Machine-learning estimates, not calculations

ML-estimated HSE06 gives the Ga–Pd complex (Ga_Si–Pd_Si) in diamond cubic silicon a binding energy of the complex (energy released on pairing) for p-type limit, EF = Ev of 1.2 eV.
ML-predicted HSE06 predicts that Li on Si's site next to interstitial H in β-Si3N4 (P63/m) has a binding energy of the complex (energy released on pairing) for (Li_Si-H_i)^{×} formed from Li_Si′ + H_i^{•} of 1.97 eV.